Predictions of a model fitted to DFT for real and hypothetical materials (not simulated directly):

ML-r²SCAN+rVV10 with HSE06 band edges predicts that a film of TmTl(111) on GeS(100) (remark: this method failed a lab check; 4f levels left out) has an n-type Schottky barrier of 0.54 eV. ML-r²SCAN+rVV10 gives Ba2TeS (Pm) an incompressibility of 36.2 GPa. ML-DFT-r2SCAN gives bismuth dissolved at low concentration in calcium (P63/mmc, No. 194) an enthalpy of dissolution of the solute from its elemental form of -2.01 eV. ML-DFT-HSE06 predicts that melt-quenched amorphous Si24.2Al8.4Ti5.8O40.1N21.6 (remark: a learned potential made the glass) has an estimated bandgap with tail states of 3.13 eV. ML-DFT-r2SCAN predicts that Li2(ClO2)(ClO3) (Pmc21, No. 26) has an incompressibility of 28.2 GPa. ML-DFT-r2SCAN gives the (110) surface plane of Sr3Rh2 (Cmmm, No. 65) an E_vac − EF of 2.41 eV. ML-r²SCAN+rVV10 predicts that melt-quenched amorphous Mg22.2La12Si8.5O57.3 (remark: a learned potential made the glass) has a density (d) of 4.22 g/cm^3. ML-r²SCAN+rVV10 predicts that ZnSnF6(11-20) covered by CaNb2O4(011) (remark: this method failed a lab check) has a work of separation per unit area of 2.07 J m-2.